1. Cu4Fe2Ge3O11 [R-3c]: ML-r2SCAN average linear thermal expansion coefficient at room temperature 5.9 ×10⁻⁶ K⁻¹
2. glassy W34Mo66: ML-r2SCAN (remark: a learned potential made the glass; the modulus is about 15% above a fully relaxed glass's) E 192 GPa